Compound & Method & Valence offset (film less substrate) [eV] \\
\hline
Bi$_{2}$O$_{2}$S(021)/CaF$_{2}$(110) & ML-r2SCAN+rVV10 with HSE06 band edges & 3.96 \\